Surrogate-model predictions

P63/mcm Ti5Si3(10-11) on P6/mmm MgB2(10-11)
functional: ML-r2SCAN+rVV10
work of separation: 3.21 J/m²